Estimates for ideal, clean interfaces

B1 NdS (100) on a cubic CoSi (100) substrate by estimated r2SCAN+rVV10 -> work of separation 2.01 J/m²
P6/mmm NdGa2(0001) on Fm-3m TiC(100) by estimated r2SCAN+rVV10 -> work of separation 2.28 J/m²
chalcopyrite-type ZnSnSb₂ (100) on a trigonal CuScS₂ (112̄0) substrate by estimated r2SCAN+rVV10 -> work of separation 0.58 J/m²
cubic HoTl (110) on a rhombohedral RbSmSe₂ (101̄4) substrate by estimated r2SCAN+rVV10 (remark: this method failed a lab check: work of separation) -> work of separation 0.93 J/m²
orthorhombic CaZrO₃ (100) on an antifluorite K₂Te (110) substrate by estimated r2SCAN+rVV10 -> work of separation 0.83 J/m²
P63/mmc Ta3AlC2(0001) on Pm-3m VRh3(111) by estimated r2SCAN+rVV10 -> work of separation 5.66 J/m²
hexagonal V₂AlC (0001) on a tetragonal Ta₂B (101) substrate by estimated r2SCAN+rVV10 -> work of separation 4.9 J/m²
CrSi2-type NbGe₂ (101̄0) on a monoclinic TaAs₂ (201̄) substrate by estimated r2SCAN+rVV10 -> work of separation 2.23 J/m²
cubic LaMg (100) on an A15 Nb₃Au (100) substrate by estimated r2SCAN+rVV10 -> work of separation 2.57 J/m²
Pd₂Si (0001) with a Ti (0001) overlayer by estimated r2SCAN+rVV10 (remark: this method has passed no lab check, and failed one on pairs that react) -> work of separation 4.02 J/m²
VB (111) with a Cu₃Au (111) overlayer by estimated r2SCAN+rVV10 (remark: this method has passed no lab check, and failed one on pairs that react) -> work of separation 3.27 J/m²
P42/mnm IrO2(101) on P21/c Ba3As14(011) by estimated r2SCAN+rVV10 (remark: this method failed a lab check: work of separation) -> work of separation 0.76 J/m²
P63/mmc Ti(0001) on P63/mmc Ti3SiC2(0001) by estimated r2SCAN+rVV10 -> work of separation 5.52 J/m²
tetragonal Mo₃B₂ (100) on a tetragonal YSi₂ (001) substrate by estimated r2SCAN+rVV10 -> work of separation 3.92 J/m²
body-centered cubic Na (100) on a cubic LuNiSb (110) substrate by estimated r2SCAN+rVV10 (remark: this method failed a lab check: work of separation) -> work of separation 1 J/m²
rhombohedral Ni₃S₂ (101̄1) on a cubic KCl (100) substrate by estimated r2SCAN+rVV10 (remark: this method failed a lab check: work of separation) -> work of separation 0.32 J/m²
orthorhombic TiSi (110) on an orthorhombic K₂Se₃ (010) substrate by estimated r2SCAN+rVV10 (remark: this method failed a lab check: work of separation) -> work of separation 2 J/m²
Pnma BaI2(100) on I41/a CaZnF4(001) by estimated r2SCAN+rVV10 -> work of separation 0.41 J/m²
trigonal IrGe₄ (101̄0) on a hexagonal WC (101̄0) substrate by estimated r2SCAN+rVV10 -> work of separation 2.67 J/m²
hexagonal PdTe (0001) on an orthorhombic ZnAs (001) substrate by estimated r2SCAN+rVV10 (remark: this method failed a lab check: work of separation) -> work of separation 1.39 J/m²
Pm-3m HoTl(110) on F-43m CdTe(110) by estimated r2SCAN+rVV10 (remark: this method failed a lab check: work of separation) -> work of separation 1.16 J/m²
3C-Ag (100) on a cubic HfC (100) substrate by estimated r2SCAN+rVV10 -> work of separation 1.66 J/m²
orthorhombic BaAu₂P₄ (001) on a rhombohedral InF₃ (011̄2) substrate by estimated r2SCAN+rVV10 -> work of separation 0.92 J/m²
rhombohedral Sb (0001) on a Fe2P-type Pd₂Si (112̄1) substrate by estimated r2SCAN+rVV10 -> work of separation 1.04 J/m²
zircon-type HfSiO₄ (100) on a rhombohedral CuRhO₂ (101̄4) substrate by estimated r2SCAN+rVV10 -> work of separation 1.04 J/m²
bct In (101) on a tetragonal Ti₂N (110) substrate by estimated r2SCAN+rVV10 -> work of separation 3.14 J/m²
face-centered cubic Al (111) on a SiO₂ (001) (I4̄2d) substrate by estimated r2SCAN+rVV10 (remark: this method failed a lab check: work of separation) -> work of separation 1.8 J/m²
tetragonal ScVO₄ (110) on a trirutile ZnSb₂O₆ (100) substrate by estimated r2SCAN+rVV10 -> work of separation 2.08 J/m²
Fm-3m Pt(100) on I-42m Cu2HgSiTe4(103) by estimated r2SCAN+rVV10 (remark: this method failed a lab check: work of separation) -> work of separation 2.79 J/m²
cubic TbHg (110) on a face-centered cubic Al (111) substrate by estimated r2SCAN+rVV10 -> work of separation 1.99 J/m²
rutile-type IrO₂ (110) on a Td-TaIrTe₄ (001) substrate by estimated r2SCAN+rVV10 -> work of separation 0.83 J/m²
antifluorite Rh₂P (110) on a tetragonal NdOBr (001) substrate by estimated r2SCAN+rVV10 (remark: this method failed a lab check: work of separation) -> work of separation 0.41 J/m²